We used a machine-learned model to estimate what the named method would give for every value below; these are not calculations or measurements. Some random noise has been added.

The interface segregation energy (lowest-energy interface site minus semiconductor bulk site) obtained with estimated r2SCAN for the Yb/Si(111) interface with interstitial H (remark: an idealized interface) is about -1.52 eV.
In this work, the segregation energy (dopant energy at the best interface site minus that inside the semiconductor) for one Mo atom in an interstitial position at the junction of TiN (rock salt) and SiGe(001) (remark: an idealized interface) at the estimated r2SCAN level is -1.73 eV.
This section concerns an interstitial W atom at an interface site in the MoNi4/Si(111) stack (remark: an idealized interface), whose segregation energy (energy change on moving the dopant from inside the semiconductor to its most stable interface site) in estimated r2SCAN is about -3.5 eV.
Estimated r2SCAN puts the best-site segregation energy (interface minus semiconductor interior) for the W_i defect at the boundary between Ge(110) and a film of Cu (remark: an idealized interface) at -2.01 eV.
Within estimated r2SCAN, the segregation energy (energy change on moving the dopant from inside the semiconductor to its most stable interface site) for a substitutional Sn atom at the boundary between Ge(110) and a film of MoSi2 (remark: an idealized interface) comes to -0.44 eV.
Checked the estimated r2SCAN solute segregation energy (energy with the dopant at its preferred interface site less that with it in the semiconductor) for the S interstitial in the interfacial region of Lu/Si(110) (remark: an idealized interface) and got -4.5 eV.
Here the segregation energy (minimum dopant energy over interface sites minus its energy within the semiconductor) for a single Ag interstitial at the boundary between Ge(001) and a film of TiSi2 (remark: an idealized interface) is given by estimated r2SCAN as -2.1 eV.
Modelling the Ge-on-Si substitution at the buried interface of Pt-covered Si(111) (remark: an idealized interface) with estimated r2SCAN, one finds that the interfacial segregation energy (energy at the preferred interface site, taking the semiconductor interior as zero) is -0.21 eV.
Question: For a single Pt interstitial at the interface of VSi2 on Ge(001) (remark: an idealized interface), what is the solute segregation energy (energy with the dopant at its preferred interface site less that with it in the semiconductor) in estimated r2SCAN? Answer: -2.97 eV.
Estimated bulk-to-interface segregation energy for one vanadium atom in an interstitial position in the interfacial region of AuSn/Si(001) (remark: an idealized interface) (estimated r2SCAN): -1.3 eV.
Using estimated r2SCAN, we find that the interfacial dopant segregation energy for C on the Si sublattice at the buried interface of WGe2-covered Si(111) (remark: an idealized interface) is -0.5 eV.
For a single vanadium interstitial at an interface site in the amorphous La0.8Si0.2O1.6/Si(001) stack (remark: an idealized interface; a learned potential made the glass), the dopant segregation energy (best interface site relative to the semiconductor interior, negative if the interface is preferred) expected from estimated r2SCAN is -0.2 eV.
The estimated r2SCAN segregation energy (energy change on moving the dopant from inside the semiconductor to its most stable interface site) for one H atom in an interstitial position placed at the CuGa2-on-Si(111) interface (remark: an idealized interface) is about -0.20 eV.
For Al substituting for Si at the SiGe(110) face beneath a layer of La3In (remark: an idealized interface), we find the estimated r2SCAN segregation energy (best interface site versus semiconductor bulk, negative values favour pile-up) to be -0.7 eV.
In estimated r2SCAN, the dopant segregation energy associated with a substitutional Te atom where Hf5Ge3 meets Si(110) (remark: an idealized interface) is about -2.28 eV.
Question: For the Zn_Si substitutional defect at the Si(001) face beneath a layer of BaSi6 (remark: an idealized interface), what is the segregation energy (final minus initial energy as the dopant leaves the semiconductor interior for the best interface site) in estimated r2SCAN? Answer: -1.6 eV.
Based on estimated r2SCAN, the segregation energy (negative when the best interface site is more stable than a site inside the semiconductor) for substitutional C at the Si(001) face beneath a layer of Pd (remark: an idealized interface) is estimated at about -0.7 eV.
We report the estimated r2SCAN energy of segregation (dopant at the optimal interface site minus dopant in the semiconductor) for one Zn atom in place of a host Si atom at the buried interface of Al-covered Si(111) (remark: an idealized interface) as -1.75 eV.
